Estimates, from a fitted model

Here we consider GeBi₃AsS₇, which has an ML-estimated bandgap of 1.3 eV.
For Cu₁.₉Rb₀.₁MnGeS₄, the room-temperature ML-estimated band gap is 2.01 eV.
Likewise, CuSrSiHO₅ possesses an ML-estimated atomic volume Ω of 11.26 Å³.
In contrast, Ba3.4Sr0.6Sb3S8Cl has an ML-estimated band gap of 2.05 eV.
At ambient conditions the ML-estimated band-gap energy of BaCd₀.₉Ni₀.₁O₂ is 2.1 electron-volts.
Room-temperature ML-estimated band gap of InKSiS₄: 3.2 eV
The reference value for the ML-estimated fundamental band gap of Hg₅Ga₄Te₄S₇ is 1.8 eV.
Using Rb₁.₅₄Cu₀.₄₅Ti₇.₅₅O₁₆? Its ML-estimated E_g is 2.9 eV.
Furthermore, Zn₀.₃₅Co₀.₆₅O exhibits an ML-estimated CTE of 8.5 ×10⁻⁶ K⁻¹.
Bear in mind that InClO has an ML-estimated bulk modulus of 45.6 GPa.
Here we consider Cd₂MnSb₂O₈, which has an ML-estimated rigidity of 63 GPa.
Note that the room-temperature ML-estimated band gap of SnCo₆C₂₂O₂₂ is 3.6 electron-volts.